ML estimates for possibly hypothetical materials (not simulated directly)

With ML-r2SCAN with HSE06 band edges, we obtain for the VRh/4H-SiC (000-1) metal-semiconductor junction (remark: this method failed a lab check) an n-type SBH of 1.18 eV.
Calculations on the YIn₃/β-Ga₂O₃ (001) metal-semiconductor junction with ML-r2SCAN with HSE06 band edges (remark: this method failed a lab check) yield an n-type SBH of -0.04 eV.
With ML-r2SCAN with HSE06 band edges, we obtain for PtBi on AlSb(001) (remark: this method failed a lab check) an n-type SBH of 0.99 eV.
Calculations on the V₄B₃/6H-SiC (0001) metal-semiconductor junction with ML-r2SCAN with HSE06 band edges (remark: this method failed a lab check) yield an n-type SBH of 0.78 eV.
Calculations on the W₂B/Ge (110) metal-semiconductor junction with ML-r2SCAN with HSE06 band edges (remark: this method failed a lab check) yield an n-type SBH of 0.46 eV.
With ML-r2SCAN with HSE06 band edges, we obtain for the YIr₂/AlN (10-10) metal-semiconductor junction (remark: this method failed a lab check) an n-type SBH of 3.14 eV.
Calculations on HfB2 on InAs(001) with ML-r2SCAN with HSE06 band edges (remark: this method failed a lab check) yield an n-type SBH of -0.37 eV.
With ML-r2SCAN with HSE06 band edges, we obtain for the MoNi₄/AlN (000-1) metal-semiconductor junction (remark: this method failed a lab check) an n-type SBH of 3.02 eV.
Calculations on the ScNi₂Ga/O-terminated diamond (110) metal-semiconductor junction with ML-r2SCAN with HSE06 band edges (remark: this method failed a lab check) yield an n-type SBH of 3.83 eV.
Calculations on the ErSi/4H-SiC (0001) metal-semiconductor junction with ML-r2SCAN with HSE06 band edges (remark: this method failed a lab check; 4f levels left out) yield an n-type SBH of 1.11 eV.
Calculations on YGa2 on CdS(000-1) with ML-r2SCAN with HSE06 band edges (remark: this method failed a lab check) yield an n-type SBH of 0.13 eV.
Calculations on the Zr₂Cu/diamond (111) metal-semiconductor junction with ML-r2SCAN with HSE06 band edges (remark: this method failed a lab check) yield an n-type SBH of 4.05 eV.